Machine-learning estimates, not calculations

ML-predicted HSE06 gives the complex formed by an Ag dopant on a Hf site and an Al dopant on a Hf site (AgHf–AlHf) in ferroelectric orthorhombic HfO2 (remark: shallow levels aren't counted) a triple acceptor level (2−/3−) above Ev of 2.15 eV.